- C2/m TaSb2(20-1) on P4/nmm AgLaOS(102): ML-r²SCAN+rVV10 with HSE06 band edges (remark: this method failed a lab check) electron injection barrier 1.23 eV
- amorphous SiO2/HfO2 with an oxide layer of 50% Be and 50% Sr: ML-r²SCAN (remark: a learned potential made the glass; this method failed a lab check; the HfO2 is largely crystalline) gate threshold voltage shift -0.661 V
- Co (0001) deposited on Mg-ended KMgF₃ (001): ML-r²SCAN+rVV10 with HSE06 band edges electron injection barrier 4.77 eV
- NaCaS₆Zn₂B₂ (space group Pmmm): ML-r²SCAN estimated energy band gap 0.37 eV
- Hf₂WO₇ (hafnium tungsten oxide) (space group P2₁): ML-r²SCAN+U estimated energy band gap 2.91 eV
- bilayer AlSb₂S₄I: ML-r²SCAN+rVV10 (remark: this method failed a lab check) work of separation 0.293 J m⁻²
- Tm2Mg5Ag2BiSb5 (space group Cc): ML-r²SCAN+rVV10 (remark: 4f levels left out) estimated energy band gap 0.56 eV
- junction between InP and In₀.₆₈₇₅Al₀.₃₁₂₅As₀.₁₂₅P₀.₈₇₅, coherently strained to (001)-oriented InAs: ML-HSE06 + SOC (remark: this method failed a lab check) CBM of In₀.₆₈₇₅Al₀.₃₁₂₅As₀.₁₂₅P₀.₈₇₅ relative to InP 0.31 eV
- HfTiN (hafnium titanium nitride) (space group P4/mmm): ML-GGA-PBEsol estimated energy band gap 0.00 eV
- BaAg₃Zn intermetallic (space group P6₃/mmc), (112̄1) facet: ML-r²SCAN workfunction 3.16 eV
- InAs0.9375Sb0.0625/In0.375Ga0.625Sb on GaSb(001): ML-HSE06 + SOC (remark: this method failed a lab check) VBM of InAs₀.₉₃₇₅Sb₀.₀₆₂₅ relative to In₀.₃₇₅Ga₀.₆₂₅Sb -0.64 eV
- CsPrTe₄ (cesium praseodymium telluride) (space group P4/nbm): ML-r²SCAN incompressibility 25.7 GPa
- K2Y2MnS6 (space group C2/m): ML-r²SCAN+rVV10 hole effective mass 1.30 mₑ
- ZnCd₃In₈Cu₄Se₁₆ (space group I4̄): ML-r²SCAN incompressibility 54 GPa
- Na3TlCl4 (space group Pmmm), (101) surface, from the bulk band edges: ML-HSE ionisation energy 5.90 eV
- Ta4C3Nb (space group Pm-3m), (110) surface: ML-r²SCAN specific surface energy 2.81 J m⁻²
- Cs₅Rb₃Pu₂Cu₂Se₁₂ (space group P1̄), point defect V_Se, in the growth regime where the defect forms most readily: ML-r²SCAN with HSE06 band edges (remark: further charges may be stable) energy of defect formation with the Fermi level at the gap centre 0.56 eV
- K₁₂Br₅Cl₅F₂ (space group P4̄m2): ML-r²SCAN+rVV10 conduction-band effective mass 0.47 mₑ
- Zn₃GaAlSe₆ (zinc gallium aluminum selenide) (space group R3), point defect Li_Zn: ML-DD-RSH-CAM (remark: further charges may be stable) (0/−) thermodynamic transition level above the valence band edge 0.79 eV
- Ba₄CaO₅ (barium calcium oxide) (space group I4/m), interchange of one Ca atom and one Ba atom, charge: 0: ML-r²SCAN swap energy ΔE_swap for two nearby atoms -0.18 eV
- MnV2SeO7 (space group P-1), neutral V vacancy, V-rich: ML-r²SCAN+U energy of formation 7.24 eV
- BaIr₂O₆ (barium iridium oxide) (space group R3̄): ML-r²SCAN incompressibility 88 GPa
- Sb₃S₂Se₂ (space group C2/m), neutral point defect V_Sb, Sb-rich limit: ML-r²SCAN+rVV10 energy of formation -0.78 eV
- Mg₂Pb₂AsP₃ (space group C2): ML-r²SCAN+rVV10 rigidity modulus 23.8 GPa